Neural-network predictions for real and hypothetical materials (not calculations):

compound, space group, method, elastic tensor component C66 [GPa]
MgSc2MnAg2Se3S3, P21/m, ML-DFT (r2SCAN), 27.8